Se vacancy in GeSi4Se6 (space group F-43m) was studied in ML-HSE06 (remark: further charges may be stable), where its (0/-) thermodynamic transition level above the valence band edge equals 1.72 eV.

Within ML-r²SCAN+rVV10 with HSE06 band edges, P42/mnm MnF2(100) on Pmn21 Ag3PS4(010) is found to have a VBO (MnF2 relative to Ag3PS4) of -0.98 eV.

YZn12 on 3C-SiC(001) was studied in ML-r²SCAN with HSE06 band edges (remark: this method failed a lab check), where its Schottky barrier height for electrons equals 0.48 eV.

ScGe on 6H-SiC(000-1) was studied in ML-r²SCAN with HSE06 band edges (remark: this method failed a lab check), where its Schottky barrier height for electrons equals 1.25 eV.

Within ML-r²SCAN, a largely disordered Ta3Sr gate on Al2O3, with 2 O/nm² at the interface (remark: a learned potential made the glass) is found to have an unrelaxed interfacial separation energy per unit area of 3.36 J/m².

As on Se's site in Re3MoSe2O13 (space group Cc) was studied in ML-r²SCAN+rVV10 with HSE06 band edges (remark: further charges may be stable), where its (+/0) thermodynamic transition level above the valence band edge equals 0.62 eV.

the CdSe0.8125Te0.1875–Cd0.875Mg0.125Se heterointerface, pseudomorphic on Cd0.6875Mg0.3125Se(001) was studied in ML-HSE06 + spin-orbit coupling (remark: this method failed a lab check), where its CBO (Cd0.875Mg0.125Se relative to CdSe0.8125Te0.1875) equals 0.07 eV.

Fm-3m NbN(100) on I41/amd In2S3(001) was studied in ML-r²SCAN+rVV10 with HSE06 band edges (remark: this method failed a lab check), where its Schottky barrier height for electrons equals -0.09 eV.

Al (001) bonded to W-ended CuAl2-type W2B (001) was studied in ML-r²SCAN+rVV10 (remark: this method failed a lab check), where its work of separation equals 4.29 J/m².

Ba(IO3)2 (space group Pbcn) was studied in ML-r²SCAN+rVV10, where its heat of formation equals -1.23 eV/atom.

Within ML-HSE06 + spin-orbit coupling, the InAs–Al0.375Ga0.625Sb heterointerface, pseudomorphic on Al0.3125Ga0.6875Sb(001) (remark: this method failed a lab check) is found to have a VBO (InAs relative to Al0.375Ga0.625Sb) of -0.41 eV.

Within ML-r²SCAN+rVV10 with HSE06 band edges, the Sr2NBr (10-11)/CuGaSe2 (101) interface is found to have a VBO (Sr2NBr relative to CuGaSe2) of 0.24 eV.

Within ML-r²SCAN+rVV10, BiPd6Sc2Te (space group Amm2, orthorhombic) is found to have a predicted energy band gap of 0.00 eV.

Within ML-r²SCAN, CuHfPd2 (space group Pmmn, orthorhombic) is found to have an incompressibility of 180 GPa.

Within ML-r²SCAN, LuBeNb4Ga11O27 (space group P-1) is found to have a modulus of elasticity in shear of 75 GPa.

glassy arsenic-tellurium-sulfur (14 at.% As, 82 at.% Te and 4 at.% S) was studied in ML-r²SCAN with HSE06's shift (remark: a learned potential made the glass; this method failed a lab check), where its predicted Tauc bandgap E_g equals 0.55 eV.